Machine-learning estimates, not calculations

surrogate r²SCAN+rVV10 gives P-62m TaN(11-20) on top of P63/mmc SrCuAs(10-10) (remark: this method failed a lab check: work of separation) a work of separation of 1.17 J/m2.

surrogate r²SCAN+rVV10 gives Im-3m Nb(110) on top of P6322 Ni3N(11-21) a work of separation of 4.93 J/m2.

surrogate r²SCAN+rVV10 gives I-42d ZnSiAs2(110) on Pnma GdScO3(100) a work of separation of 1.51 J/m2.

surrogate r²SCAN+rVV10 gives Pm-3m BaNbO3(110) on top of R32 Ni3S2(21-31) a work of separation of 1.42 J/m2.

surrogate r²SCAN+rVV10 predicts that Ibam SiS2(010) on Cmc21 Bi2SiO5(100) has a work of separation of 0.32 J/m2.

surrogate r²SCAN+rVV10 gives P21/c NdSe2(100) on top of Pmn21 Cu2HgSiS4(010) a work of separation of 0.37 J/m2.

surrogate r²SCAN+rVV10 gives Fd-3m Fe3O4(100) on top of P4/mmm SrNb4O6(001) a work of separation of 1.91 J/m2.

surrogate r²SCAN+rVV10 gives Pt(001) on a CaF2(111) (fluorite structure) substrate (remark: this method failed a lab check: a work of adhesion's change between two substrates) a work of separation of 0.47 J/m2.

surrogate r²SCAN+rVV10 gives P6/mmm ZrB2(11-20) on top of Fm-3m Pd(111) a work of separation of 4.74 J/m2.

surrogate r²SCAN+rVV10 gives Pm-3m LuMg(100) on top of F-43m GaP(100) (remark: this method failed a lab check: work of separation) a work of separation of 4.02 J/m2.

surrogate r²SCAN+rVV10 gives Pmn21 Ag3PS4(100) on P21/c ZrO2(11-1) a work of separation of 0.62 J/m2.

surrogate r²SCAN+rVV10 gives Fm-3m VH2(111) on F-43m ZnSe(111)A (remark: this method failed a lab check: work of separation) a work of separation of 0.66 J/m2.

surrogate r²SCAN+rVV10 predicts that Pnma TiSi(110) on P2/c ScTaO4(110) (remark: this method failed a lab check: work of separation) has a work of separation of 1.52 J/m2.

surrogate r²SCAN+rVV10 gives P42/mmc PtS(100) on top of R-3m Sr2NI(0001) a work of separation of 0.51 J/m2.

surrogate r²SCAN+rVV10 predicts that Pm-3m MgAg(111) on P42/mnm SnO2(100) (remark: this method failed a lab check: work of separation) has a work of separation of 2.06 J/m2.

surrogate r²SCAN+rVV10 gives Zr(0001) on a La2SiO5(−101) (X1 oxyorthosilicate structure) substrate (remark: this method failed a lab check: a work of adhesion's change between two substrates) a work of separation of 1.65 J/m2.

surrogate r²SCAN+rVV10 gives P6/mmm ThNi2(10-10) on top of Pbam Ru5Si3(110) a work of separation of 4.94 J/m2.

surrogate r²SCAN+rVV10 gives Pm-3m Ti3AlN(100) on Pnma ThS2(100) (remark: this method failed a lab check: work of separation) a work of separation of 2.26 J/m2.

surrogate r²SCAN+rVV10 predicts that Cu(001) on a LaGaO3(100) (orthorhombic perovskite structure) substrate (remark: this method failed a lab check: a work of adhesion's change between two substrates) has a work of separation of 1.26 J/m2.

surrogate r²SCAN+rVV10 predicts that Im-3m Ra(100) on top of P-62m TaN(10-11) has a work of separation of 1.36 J/m2.

surrogate r²SCAN+rVV10 predicts that Pm-3m HfIr3(100) on Fm-3m LiF(100) (remark: this method failed a lab check: work of separation) has a work of separation of 1.03 J/m2.

surrogate r²SCAN+rVV10 predicts that Fm-3m Rh(111) on top of P21/c Sr2B2O5(101) (remark: this method failed a lab check: work of separation) has a work of separation of 0.68 J/m2.

surrogate r²SCAN+rVV10 gives Fddd TiGe2(111) on top of Cmcm BaZnOS(010) (remark: this method failed a lab check: work of separation) a work of separation of 0.5 J/m2.

surrogate r²SCAN+rVV10 predicts that I4/mcm KN3(001) on top of Imma Zn2SnO4(001) [spinel (100)] has a work of separation of 0.63 J/m2.